Estimates, from a fitted model

Columns: ML-estimated lattice thermal conductivity [W/(m K)]; ML-estimated formation enthalpy [eV atom⁻¹]; ML-estimated Debye temperature [K]; ML-estimated room-temperature thermal conductivity [W/(m K)]; ML-estimated bulk modulus [gigapascals]
SnCuNb: 3.60 -0.16 308 7.7 125
BiMnPO: 3.32 -0.9 203 5.5 49.8
La<sub>0.89</sub>In<sub>0.32</sub>Fe<sub>3.68</sub>N<sub>12.02</sub>: 8.0 0.06 445 6.3 81
AgBiSe<sub>0.54</sub>S<sub>1.46</sub>: 0.51 -0.28 186 0.337 57
ZnCa<sub>2</sub>SbP: 1.96 -1.0 306 1.66 49.6
Li<sub>0.8</sub>InHg<sub>0.2</sub>Se<sub>2</sub>: 1.55 -0.9 202 1.54 36.3
Ca0.04YbMg1.96Sb2: 2.64 -0.8 242 2.55 41.8
Ti<sub>0.86</sub>Ir<sub>0.15</sub>Rh<sub>0.85</sub>Sb: 7.3 -0.8 319 7.8 142
CdSiSb2: 4.26 -0.03 223 4.68 56
Nd<sub>0.85</sub>Fe<sub>4</sub>Sb<sub>8.4</sub>As<sub>3.6</sub>: 1.48 -0.25 317 1.66 98
V<sub>4</sub>AlSe<sub>8</sub>: 2.98 -0.9 295 2.02 86
In<sub>3</sub>Cd<sub>2</sub>Ca<sub>10</sub>Sb<sub>9</sub>As<sub>2</sub>: 0.89 -0.9 233 0.86 42.8
Cu<sub>0.87</sub>Na<sub>0.13</sub>InTe<sub>2</sub>: 1.65 -0.37 181 1.84 36.2
Mg<sub>2</sub>BaN<sub>2</sub>: 6.0 -0.8 447 4.45 82
Ni<sub>4</sub>CrAs<sub>2</sub>: 2.94 -0.30 336 5.4 157
Ce<sub>0.91</sub>Fe<sub>3.4</sub>Ni<sub>0.6</sub>Sb<sub>11.97</sub>: 1.42 -0.23 289 1.51 87
Ce<sub>0.8736</sub>Nd<sub>0.0364</sub>Fe<sub>4</sub>Sb<sub>11.97</sub>: 1.48 -0.23 303 1.88 89
LuFe0.97Ni1.03Si2 [I4/mmm]: 8.7 -0.70 379 19.2 145
Ce<sub>0.91</sub>Fe<sub>4</sub>Sb<sub>8.9775</sub>Mg<sub>2.9925</sub>: 1.67 -0.33 283 1.47 74
ScSmSeO: 5.5 -2.7 308 5.4 91
MgTiPd<sub>2</sub>As<sub>2</sub>: 3.10 -0.74 274 2.00 118
CaZn2Bi2: 1.91 -0.40 186 2.09 47.2
GdPMg: 4.89 -1.1 336 2.85 69
MgCuGe: 3.41 -0.20 364 60 85
Ta<sub>0.7452</sub>V<sub>0.0648</sub>CoSb: 2.80 -0.31 322 3.30 145
Cd<sub>2</sub>Pr<sub>4</sub>As<sub>5</sub>: 1.59 -1.2 243 1.42 64
Cd<sub>0.02</sub>Mg<sub>2.98</sub>Sb<sub>1.5</sub>Bi<sub>0.49</sub>Te<sub>0.01</sub>: 0.76 -0.46 205 1.21 41.6
Fe<sub>2</sub>SrSi<sub>2</sub>: 6.5 -0.37 384 4.68 80
RuGe<sub>0.23</sub>Sb<sub>2</sub>Te<sub>0.77</sub>: 1.47 -0.30 254 2.10 86
TeNiSb: 3.40 -0.28 256 24.5 86
Ta<sub>0.7857</sub>Nb<sub>0.0243</sub>CoSb: 2.96 -0.31 328 3.85 151
YP<sub>0.25</sub>N<sub>0.75</sub>: 8.5 -1.8 499 5.8 138